Surrogate-model predictions

Crystal & Symmetry & System & Theory & Remark & Result \\
\hline
α-quartz SiO2 & - & nearest-neighbor pair of a tin atom occupying a silicon site and calcium in place of one silicon atom & surrogate HSE06 & shallow levels aren't counted & -1/-2 charge-state transition energy above the VBM 3.35 eV \\
wurtzite AlN & P63mc & interstitial Cl next to interstitial vanadium (V, which isn't a vacancy) & ML-predicted DFT-HSE06 & shallow levels aren't counted & transition level above valence band (+1/0) 3.37 eV \\
polar orthorhombic HfO2 & - & Mn_Hf-Mn_Hf complex & ML-estimated HSE06 & shallow levels aren't counted & transition level above valence band (0/-1) 2.12 eV \\
α-Al2O3 & R-3c & Ba-on-Al substitution directly beside a single Ni atom replacing Al & ML-HSE06 & shallow levels aren't counted & thermodynamic charge transition level (0/-1) from the valence band 2.04 eV \\
monoclinic ZrO2 & - & C_O substitution paired with an I atom occupying an O site & ML-HSE06 & shallow levels aren't counted & +3/+1 ionization level above the VBM 2.69 eV \\